Predictions of a model fitted to DFT for possibly hypothetical materials (not first-principles results).

Q: What does ML-r2SCAN+rVV10 give for the Na (110)/KCl (110) interface?
A: The interfacial distance is 2.8 Å.

Task: estimate the ML-r2SCAN+rVV10 result for W(110) on TaN-ended Ta2N(10−11) (ε-Fe2N structure).
Answer: interfacial distance 1.8 Å

Q: What does ML-r2SCAN+rVV10 give for the Re (0001)/quartz-structured SiO<sub>2</sub> (0001) interface?
A: The interfacial distance is 3.2 Å.

Q: What does ML-r2SCAN+rVV10 give for Al3Sc(111) on C-ended WC(0001) (tungsten carbide structure)?
A: The interfacial distance is 1.3 Å.